These notes report only estimates from a machine-learned model of what the named methods would give, not calculations or measurements. Some random noise has been added.

The work of separation for the AgMg(110)/aluminium diboride-structured ScB₂(101̄1) junction incorporating an amount of Cl equivalent to 0.17 ML (remark: this method has passed no lab check, and failed one on pairs that react), according to ML-estimated r²SCAN+rVV10, is about 1.08 J m⁻².
Result for a vanadium interstitial defect adjacent to a substitutional bromine impurity at the oxygen site in rhombohedral lanthanum aluminate, ML-estimated HSE06 level, pairing energy (neutral pair from neutral constituents, energy released on pairing): 0.1 eV.
In ML-estimated HSE06, the pair binding energy (neutral defects, isolated defects minus complex) associated with the S–Br complex (S_{O}–Br_{O}) in hexagonal lanthanum oxide is about -0.8 eV.
The table lists the ML-estimated r2SCAN segregation energy (final minus initial energy as the dopant leaves the semiconductor interior for the best interface site) for one Nb atom in an interstitial position located at the Si(110)/Sr boundary (remark: an idealized interface) as -1.7 eV.
With the ML-estimated r2SCAN functional, the best-site segregation energy (interface minus semiconductor interior) for the Mn_i defect at the Si(001) face beneath a layer of TiIr₃ (remark: an idealized interface) works out to -2.6 eV.
